crystal	symmetry	case	theory	remark	result
monolayer GaTe on a Pt3Sn (111) electrode	-	-	ML-r2SCAN+rVV10	-	unrelaxed work of separation 0.92 J/m²
ScOF	R-3m, no. 166	F vacancy	ML-HSE06 hybrid DFT	further charges may be stable	transition level above valence band (0/-1) 5.61 eV
SmRu2Si2	P1	(110) surface	ML-r2SCAN meta-GGA	-	adsorption energy of CO by r2SCAN -2.52 eV
Mo31Hf5Ga4	Imm2, no. 44	-	ML-r2SCAN meta-GGA	-	bulk modulus 230 GPa
LaInO3/LaGa0.5Sc0.5O3 interface, strained to SrTiO3 (001)	-	-	an ML model of a dielectric-dependent hybrid + SOC	this method failed a lab check	hole barrier from the first layer into the second 0.36 eV
HgCdSeS	R3m, no. 160	substitutional Y impurity at the Hg site	ML-HSE06 hybrid DFT	further charges may be stable	transition level above valence band (+1/0) 0.65 eV
Ca(PF6)2	P21/m	-	ML-r2SCAN+rVV10	-	mean electron effective mass 0.73 m_e
Mg14Sn2Bi12Te31S3	R-3m	-	ML-r2SCAN meta-GGA	-	predicted band gap 0.68 eV
Sb in Ag at 750 K	-	-	ML-r2SCAN meta-GGA	-	free energy of segregation to grain boundaries -0.15 eV
Al2SbP	I-42d, no. 122	Al_Sb–Sb_Al double antisite, charge: 0	ML-r2SCAN+rVV10	-	energy to exchange two nearby atoms 3.22 eV
CdZr4(AsO4)6	R-3, no. 148	-	ML-HSE06 hybrid DFT	-	electronic permittivity 2.95
CeSnO4	I41/amd, no. 141	-	ML-HSE06 hybrid DFT	-	static dielectric constant 22.5
K3Rb3MnCrO6	P21/c	-	ML-HSE06 hybrid DFT	-	electronic permittivity 2.90
Ca4N2S	I41/amd	-	ML-r2SCAN+rVV10	-	hole mass 1.94 m_e
Sr2Bi2Cr3MoO12	P3m1	(01-12) surface, from the bulk band edges	ML-HSE06 hybrid DFT	-	ionization energy 5.29 eV
WO(As2O7)	C2/m, no. 12	substitutional N impurity at the O site	ML-HSE06 hybrid DFT	further charges may be stable	transition level above valence band (+1/0) 1.08 eV
TbSc3(BO3)4	R32, no. 155	-	ML-HSE06 hybrid DFT	4f levels left out	predicted band gap 6.61 eV
non-crystalline Ta0.65Al0.19Lu0.16O2.15	-	-	ML-r2SCAN+rVV10	a learned potential made the glass	Young's modulus 99 GPa
C2/m TaSb2(20-1) on Pm-3m KHgF3(100)	-	-	ML-r2SCAN+rVV10 with HSE06 band edges	this method failed a lab check	electron barrier 0.25 eV
MgHg3As16	P1	-	ML-HSE06 hybrid DFT	-	electronic permittivity 12.6
SrMoO4 (001)/La2SiO5 (100)	-	-	ML-r2SCAN+rVV10 with HSE06 band edges	-	valence offset (film less substrate) -0.83 eV
monolayer ZrSe2 on a Zn (0001) electrode	-	-	ML-r2SCAN+rVV10	-	unrelaxed work of separation 0.56 J/m²
Hg3Ge5Rh8	I4/mmm, no. 139	-	ML-r2SCAN+rVV10	-	shear modulus 41.3 GPa
K0.5Ag0.5TaO3/AgTa0.75Nb0.25O3 interface, strained to SrTiO3 (001)	-	-	an ML model of a dielectric-dependent hybrid + SOC	this method failed a lab check	hole barrier from the first layer into the second -0.40 eV
MgPd (111)/Cu2CdSiTe4 (001) interface	-	-	ML-r2SCAN+rVV10	this method failed a lab check	work of separation 1.47 J/m²
TiO2 (100) (rutile type)–La (111) interface	-	-	ML-r2SCAN+rVV10	this method failed a lab check	work of separation 2.11 J/m²
Zr3Cu4Si2–AlGaN2 (000-1) interface	-	-	ML-r2SCAN with HSE06 band edges	this method failed a lab check	electron barrier 1.86 eV
amorphous Sb62Sc38 oxynitride with 20% N	-	-	an ML model of a learned potential	-	density 4.78 g/cm³
Th2N2Te (102)/Pb2OClF (010)	-	-	ML-r2SCAN+rVV10 with HSE06 band edges	-	valence offset (film less substrate) 2.85 eV
YZr3Ga	I4mm	-	ML-r2SCAN meta-GGA	-	shear modulus 37.9 GPa
Sc3Au11	Immm, no. 71	-	ML-r2SCAN meta-GGA	-	formation energy -0.51 eV/atom
SrCaAuBi	P4/nmm	-	ML-r2SCAN meta-GGA	-	hole mass 0.197 m_e